# ML estimates for known or invented materials (not calculations)

Task: estimate the ML-DFT-r2SCAN result for RbCu(CO3)F [Cmmm].
Answer: phonon free energy at 50 K 81.1 meV atom⁻¹